Surrogate-model predictions

Crystal; Theory; Remark; Ideal work of separation [J/m2]
Fm-3m Th(111) on Pm-3m CoAl(110); ML-estimated r2SCAN+rVV10; -; 3.26
Pnnm FeSe2(010) on R-3m GaGeTe(0001); ML-estimated r2SCAN+rVV10; -; 0.31
Ni(001) on TaN-ended TaN(0001) (ε-TaN structure); ML-estimated r2SCAN+rVV10; this method has passed no lab check, and failed one on pairs that react; 3.06
Im-3m W(111) on Fm-3m Pd(100); ML-estimated r2SCAN+rVV10; -; 4.88